According to ML-r2SCAN, the rhombohedral PtNiGa6O6 (01-12) surface (space group #161) has a surface energy σ of 1.10 J m⁻².
At the ML-r2SCAN level, In and Mo on each other's sites in Mo3InC (space group Pm-3m) (charge: 0) shows a site-exchange energy for two neighboring atoms of 2.59 eV.
At the ML-r2SCANh level, triclinic Co7Ta2Ca28RaO41 (space group #2) shows an estimated band gap of 3.03 eV.
According to ML-r2SCAN with HSE06 band edges, a VB2 contact on Ga2AsSb (001) (remark: this method failed a lab check) has a Φ_Bn of 0.09 eV.
According to ML-r2SCAN with HSE06 band edges, an O interstitial (O_{i}) in trigonal HfLaAsO6 (space group #149) (remark: further charges may be stable) has a (-1/0) CTL above the VBM of 2.76 eV.
At the ML-r2SCAN level, the hexagonal Cu7Mg12Ba2 (41-50) surface (space group #174) shows a surface energy σ of 0.79 J m⁻².
At the ML-r2SCAN+rVV10 with HSE06 band edges level, Sn(100) on CaMoO4(112) (scheelite structure) shows a Φ_Bn of 0.67 eV.
At the ML-r2SCAN+rVV10 level, ML MoS2 in contact with Mo (111) shows an unrelaxed separation energy per unit area of 2.12 J m⁻².
According to ML-r2SCAN, tetragonal PdReMgBa3O9 (space group #123) has a bulk modulus B_0 of 130 GPa.
At the ML-r2SCAN level, triclinic Nb2Sn2O5 (space group #2) (remark: without LO-TO splitting) shows a highest phonon wavenumber at q = 0 (without LO–TO splitting) of 700 cm^-1.
At the ML-r2SCAN+rVV10 level, hexagonal AlHf3C2 (space group #194) shows a heat of formation of -0.92 eV/atom.
At the ML-r2SCAN level, tetragonal Na6SiO8Se (space group #141) (remark: without LO-TO splitting) shows a highest phonon wavenumber at q = 0 (without LO–TO splitting) of 991 cm^-1.